compound & space group & case & theory & result \\
\hline
Ni(111)/SnO(001) (litharge type) & - & - & ML-r²SCAN+rVV10 with HSE06 band edges & φ_Bn -0.21 eV \\
Zn3Co2Al4O12 & C2/m & - & ML-r²SCAN+U & valence-band hole effective mass 5.5 m_0 \\
ZnNiGeSiAs4 & Pc, monoclinic & (010) surface plane & ML-DFT (r2SCAN) & γ_surf 0.70 J/m2 \\
K4NaPu3Tl7F23 & P-1, triclinic & - & ML-DFT (r2SCAN) & m_e* 28 m_0 \\